Provenance: each value below was estimated by a machine-learned model emulating the named method, and none was calculated or measured. Some random noise has been added.

The table lists the ML-HSE06 hybrid DFT Eb (energy released on pairing) for neutral pair from neutral constituents for Fe_Ga–Va_P in 3C-GaP as about 0.6 eV.
System: antimony occupying one Mo site adjacent to the Se monovacancy in 1L MoSe₂; functional: ML-HSE06 hybrid DFT; association energy (energy released on pairing, with all species neutral): about 2.5 eV.
Evaluating the bulk-to-interface segregation energy for the S_Si substitutional defect at the boundary between Si(110) and a film of TiPt₃ (remark: an idealized interface) with ML-r2SCAN meta-GGA gives -1.97 eV.
For the sodium interstitial added to a vacancy with four Ge on neighbouring lattice sites in diamond cubic Si (Fd-3m), the sequential binding energy (energy with which the preformed neutral cluster holds one further neutral interstitial) at the ML-HSE06 hybrid DFT level of theory is 2.2 eV.
When the Ru/Ge(110) interface with an extra molybdenum atom between lattice sites (remark: an idealized interface) is treated with ML-r2SCAN meta-GGA, the segregation energy (minimum dopant energy over interface sites minus its energy within the semiconductor) is -3.9 eV.
The ML-HSE06 hybrid DFT number for the pairing energy (neutral defects, energy cost of separating the pair) of the (Li(Zr) + C(Zr)) complex in monoclinic zirconia (#14) is about 1.6 eV.
Method: ML-HSE06 hybrid DFT; property: trapping energy (energy released when the neutral cluster binds one more neutral interstitial); structure: a single iron interstitial held at a cluster of three C substituted next to a vacancy in diamond-cubic germanium; value: 3.4 eV.
Within the ML-r2SCAN meta-GGA approximation, the segregation energy (best interface site versus semiconductor bulk, negative values favour pile-up) for a substitutional bismuth atom at the interface of Ge(100) with an overlayer of Lu₅Si₃ (remark: an idealized interface) takes the value about -1.4 eV.
According to ML-HSE06 hybrid DFT, the pairing energy for neutral defects (energy released on pairing) for the Pt(Zr)–Zrᵢ center in monoclinic ordered Hf₀.₅Zr₀.₅O₂ (Pc, ordered arrangement of the alloy atoms) equals about 7.8 eV.
ML-HSE06 hybrid DFT puts the binding energy (cost of moving the two defects far apart, all species neutral) for the 1NN complex of beryllium substituting for Te with a single Te vacancy in 1L MoTe₂ at about 0.54 eV.
Going by ML-HSE06 hybrid DFT, the binding energy of the complex for neutral pair from neutral constituents (positive if bound) for Be substituting for Si next to Se substituting for O in quartz (silica) (No. 154) should be about 3.4 eV.
We report the ML-r2SCAN meta-GGA dopant segregation energy (best interface site relative to the semiconductor interior, negative if the interface is preferred) for a single copper interstitial at the CaGe/Si(100) interface (remark: an idealized interface) as -0.7 eV.
